Rough figures, taken from calculations and perturbed at random

compound & symmetry & case & functional & remark & result \\
\hline
3C-silicon carbide & F$\bar{4}$3m & $\mathrm{Al_{Si}}$–$\mathrm{Va_{C}}$ complex & approximate HSE06 & - & (1+/0) defect level above the top of the valence band 2.6 eV \\
ferroelectric orthorhombic hafnium oxide & - & $\mathrm{Sc_{Hf}}$–$\mathrm{Si_{Hf}}$ complex & approximate HSE06 & the host may rearrange around Sc_Hf–Si_Hf(+1); the host may rearrange around Sc_Hf–Si_Hf(+2) & (2+/1+) defect level above the top of the valence band 0.14 eV \\
ordered Hf$_{0.5}$Zr$_{0.5}$O$_2$ & Pc & $\mathrm{Ga_{Hf}}$–$\mathrm{La_{Hf}}$ complex, ordered mixed crystal & approximate HSE06 & the host may rearrange around Ga_Hf–La_Hf(0) & (0/2-) defect level above the top of the valence band 1.42 eV \\
monoclinic zirconia & - & $\mathrm{Ge_{Zr}}$–$\mathrm{Ge_{Zr}}$ complex & approximate HSE06 & - & (0/2-) defect level above the top of the valence band 3.96 eV \\